Machine-learning estimates, not calculations

Task: estimate the estimated r²SCAN+rVV10 result for a CaTi2O4(001)/ZnGeO3(0001) junction (remark: this method failed a lab check: work of separation).
Answer: ideal work of separation 1.98 J/m2

Task: estimate the estimated r²SCAN+rVV10 result for a HfS2(0001)/CaSO4(001) junction.
Answer: ideal work of separation 0.24 J/m2

Task: estimate the estimated r²SCAN+rVV10 result for a NbBO4(110)/OsAl2(101) junction.
Answer: ideal work of separation 1.63 J/m2

Task: estimate the estimated r²SCAN+rVV10 result for a Ga2Te5(100)/CaI2(0001) junction.
Answer: ideal work of separation 0.17 J/m2

Task: estimate the estimated r²SCAN+rVV10 result for a LaRh2(111)/Nb6C5(11-1) junction.
Answer: ideal work of separation 3.15 J/m2

Q: What does estimated r²SCAN+rVV10 give for R-3c TeO3(0001) on P63/mmc Na3P(0001)?
A: The ideal work of separation is 2.88 J/m2.

Task: estimate the estimated r²SCAN+rVV10 result for a Co2AlSi2(0001)/NbAs2(20-1) junction.
Answer: ideal work of separation 1.92 J/m2

Task: estimate the estimated r²SCAN+rVV10 result for a Be(10-11)/Ge(111) junction (remark: this method failed a lab check: work of separation).
Answer: ideal work of separation 2.01 J/m2

Task: estimate the estimated r²SCAN+rVV10 result for a TbHg(100)/ZnTe(110) junction (remark: this method failed a lab check: work of separation).
Answer: ideal work of separation 1.88 J/m2

Task: estimate the estimated r²SCAN+rVV10 result for a Cs2S3(010)/Cu3VS4(110) junction.
Answer: ideal work of separation 0.6 J/m2

Q: What does estimated r²SCAN+rVV10 give for a MgBr2(0001)/CdTe(100) junction?
A: The ideal work of separation is 0.18 J/m2.

Task: estimate the estimated r²SCAN+rVV10 result for P-3m1 SiTe2(01-11) on Pm-3m Sc3InN(110).
Answer: ideal work of separation 2.15 J/m2

Q: What does estimated r²SCAN+rVV10 give for a Na2S5(011)/KLaO2(10-14) junction?
A: The ideal work of separation is 0.46 J/m2.

Task: estimate the estimated r²SCAN+rVV10 result for F-43m InAs(110) on P2/c ScTaO4(110).
Answer: ideal work of separation 0.47 J/m2

Task: estimate the estimated r²SCAN+rVV10 result for a Sn(110)/SiC2N4(111) junction (remark: this method failed a lab check: work of separation).
Answer: ideal work of separation 0.75 J/m2

Task: estimate the estimated r²SCAN+rVV10 result for R-3 Ba2BiSbO6(11-20) on Fm-3m PbSe(100).
Answer: ideal work of separation 0.6 J/m2

Q: What does estimated r²SCAN+rVV10 give for a Li2CN2(100)/SrAgP(10-12) junction?
A: The ideal work of separation is 0.51 J/m2.

Q: What does estimated r²SCAN+rVV10 give for a Sn(101)/Mo3B2(110) junction?
A: The ideal work of separation is 3.18 J/m2.

Q: What does estimated r²SCAN+rVV10 give for P63mc CdS(11-20) on P-3m1 La2O2S(0001)?
A: The ideal work of separation is 0.48 J/m2.

Task: estimate the estimated r²SCAN+rVV10 result for a MgCu2(100)/TaTe2(20-1) junction.
Answer: ideal work of separation 1.2 J/m2

Task: estimate the estimated r²SCAN+rVV10 result for a LaMg3(111)/TiRe(111) junction.
Answer: ideal work of separation 3.34 J/m2

Task: estimate the estimated r²SCAN+rVV10 result for a Pd7Se4(010)/CsN3(110) junction (remark: this method failed a lab check: work of separation).
Answer: ideal work of separation 0.23 J/m2

Q: What does estimated r²SCAN+rVV10 give for a FeAl3Si2(100)/AlB2(10-12) junction?
A: The ideal work of separation is 2.31 J/m2.

Q: What does estimated r²SCAN+rVV10 give for a LaGaO3(001)/cubic GaN(110) junction?
A: The ideal work of separation is 2.49 J/m2.

Q: What does estimated r²SCAN+rVV10 give for a Cu(111)/Ti3B4(001) junction?
A: The ideal work of separation is 3.14 J/m2.

Task: estimate the estimated r²SCAN+rVV10 result for C2/m TaAs2(20-1) on Pnma Co2Si(101).
Answer: ideal work of separation 3.24 J/m2

Q: What does estimated r²SCAN+rVV10 give for a BaMoO3(100)/Y2C3(100) junction?
A: The ideal work of separation is 2.73 J/m2.

Task: estimate the estimated r²SCAN+rVV10 result for a Ni5Ge3(100)/Cu3Au(110) junction.
Answer: ideal work of separation 3.09 J/m2

Task: estimate the estimated r²SCAN+rVV10 result for a HfB2(10-11)/TiGe2(010) junction.
Answer: ideal work of separation 2.77 J/m2

Q: What does estimated r²SCAN+rVV10 give for a MnBi(10-10)/YInO3(10-10) junction (remark: this method failed a lab check: work of separation)?
A: The ideal work of separation is 0.86 J/m2.

Q: What does estimated r²SCAN+rVV10 give for a film of CuAu(101) on Al2O3(0001) (corundum structure) (remark: this method failed a lab check: a work of adhesion's change between two substrates)?
A: The ideal work of separation is 1.19 J/m2.

Q: What does estimated r²SCAN+rVV10 give for a SrTl(111)/Ir(100) junction?
A: The ideal work of separation is 3.27 J/m2.